# Learned estimates of DFT results for materials that may not exist (not first-principles results)

Eu<sub>3</sub>Hf<sub>3</sub>Sb<sub>4</sub> [Pmma] was studied in ML-r2SCAN, where its estimated band gap E<sub>g</sub> equals 0.0 eV.
ZnO (000-1) covered by BeAu was studied in ML-r2SCAN with HSE06 band edges (remark: this method failed a lab check), where its E<sub>c</sub> − E<sub>F</sub> at the interface equals 0.3 eV.
Within ML-r2SCAN, LaTi<sub>2</sub>GaCu<sub>3</sub>Ni<sub>4</sub> [Fm-3m] is found to have a ΔH<sub>f</sub> of -0.3 eV atom⁻¹.
Within ML-optB86b-vdW, Ta<sub>10</sub>Si<sub>4</sub>NiIr<sub>15</sub> [I4/mmm] is found to have an estimated band gap E<sub>g</sub> of 0.0 eV.
Within ML-r2SCAN with HSE06 band edges, Ca on Zn's site in Ba9Mg10Zn9O28 [P-1] (in the growth that favours it most) (remark: further charges may be stable) is found to have a defect formation enthalpy with the Fermi energy at midgap of 1.0 eV.
Within ML-r2SCAN, Zn4Se5Sn2 [P2/m] is found to have a ΔH<sub>f</sub> of -0.6 eV atom⁻¹.
Within ML-r2SCAN, glassy titanium potassium tantalum oxide (Ti<sub>0.76</sub>K<sub>0.14</sub>Ta<sub>0.1</sub>O<sub>1.84</sub>) (remark: a learned potential made the glass) is found to have a static relative permittivity of 26.
Within ML-r2SCAN, the actinium–strontium anti-site defect pair in SrAcGd<sub>3</sub>O<sub>7</sub> [Cmm2] (charge: 0) is found to have an antisite pair formation energy (nearby sites) of 0.0 eV.
YScPdZn [F-43m] was studied in ML-r2SCAN, where its bulk modulus equals 89 GPa.
Rb3GaTe3 [P21/c] was studied in ML-HSE06, where its high-frequency dielectric constant ε<sub>∞</sub> equals 4.3.
glassy Sn-doped SiO<sub>2</sub> (17 cation % Sn) was studied in ML-r2SCAN with HSE06's shift (remark: a learned potential made the glass; this method failed a lab check), where its estimated Tauc band gap equals 4.9 eV.
Within ML-r2SCAN, Li4Y [P63/mmc] is found to have a ΔH<sub>f</sub> of 0.0 eV atom⁻¹.